A fitted model's guesses for possibly hypothetical materials (not simulated directly).

* Sr2PtCuNi4 (Amm2): ML-r²SCAN spectral reflectance R(λ) at 650 nm 54 %
* Ni9Sc3Y4La2 (P21/c, No. 14): ML-r²SCAN spectral reflectance R(λ) at 650 nm 56 %
* PtAuZn2 (P-3m1): ML-r²SCAN spectral reflectance R(λ) at 650 nm 79 %
* CaMgRh (Imma): ML-r²SCAN spectral reflectance R(λ) at 650 nm 57 %
* Sn6Mn6Hf (P41212, No. 92): ML-r²SCAN spectral reflectance R(λ) at 650 nm 57 %
* Ga5Ni3 (Pmm2, No. 25): ML-r²SCAN spectral reflectance R(λ) at 650 nm 55 %
* YCu6Au6 (Immm): ML-r²SCAN spectral reflectance R(λ) at 650 nm 71 %
* Al2PdMgBa (Imm2, No. 44): ML-r²SCAN spectral reflectance R(λ) at 650 nm 63 %
* Mo3YB2 (P6/mmm, No. 191): ML-r²SCAN spectral reflectance R(λ) at 650 nm 59 %
* ZrSi6MoW (P-3m1, No. 164): ML-r²SCAN spectral reflectance R(λ) at 650 nm 49 %
* BeCuCa (P21/c, No. 14): ML-r²SCAN spectral reflectance R(λ) at 650 nm 71 %
* Sn4Mn6TeS3 (P2/m, No. 10): ML-r²SCAN spectral reflectance R(λ) at 650 nm 53 %
* LaCo8Ag2 (C2/m): ML-r²SCAN spectral reflectance R(λ) at 650 nm 62 %
* GaAlAu4Cu2 (R-3m, No. 166): ML-r²SCAN spectral reflectance R(λ) at 650 nm 72 %
* LaYSb4Ru10 (I4mm, No. 107): ML-r²SCAN spectral reflectance R(λ) at 650 nm 59 %
* Bi3Sc2Hf6Sb5 (R-3m, No. 166): ML-r²SCAN spectral reflectance R(λ) at 650 nm 47 %